Estimates, from a fitted model

Columns: ML-estimated dielectric constant; ML-estimated bulk modulus K [gigapascals]
Sr₂TbNbO₆ (C2/m) is 29.6 141
Pr₂MgSnO₆ is 18.5 150
K₅YbS₄O₁₆ is 6.4 31.9
Gd₂MgRuO₆ is 18.6 158
CsNaGe₂O₅ is 7.1 43.7
AlInO₃ is 11.4 210
MnCo₂S₂Se is 14.3 67
Ba₂Y₀.₉₉Eu₀.₀₁NbCe₀.₀₁₆O₆.₀₃₂ is 44.9 147